# Learned estimates of DFT results for real and hypothetical materials (not calculations)

[ML-r2SCAN meta-GGA] LaAg8Zn4 (I4/mmm): interband ε2 (0.5 eV) = 108